Estimates, from a fitted model

Columns: ML-estimated Debye temperature θ_D [kelvins]; ML-estimated formation enthalpy [eV/atom]; ML-estimated bulk modulus [GPa]; ML-estimated volume per atom [Å³ per atom]
Ca2V2As2NaF2: 324 -1.95 64 17.21
Pd-Ni-Sn compound PdNi2Sn: 349 -0.34 170 13.88
Hf0.97Zr0.03Br0.97O0.01 (Fm-3m, #225): 187 -1.22 49.7 24.5
ZrAgBi: 203 -0.32 86 22.0
La0.8Ce0.2OYSe2: 264 -2.82 77 22.9
TlCoF3: 306 -2.13 77 14.18
NdSeClO2: 256 -2.32 58 18.60
Lu-Sc-Al compound Lu0.99Sc0.01Al2: 383 -0.51 98 19.40